Machine-learning estimates for real and hypothetical materials (not simulated directly).

Crystal; Theory; Remark; Barrier height for holes going from KTaO3 to LaAl0.5Y0.5O3 [eV]
KTaO3/LaAl0.5Y0.5O3 on SrTiO3(001); an ML model of a dielectric-dependent hybrid with spin–orbit coupling; this method failed a lab check; -0.1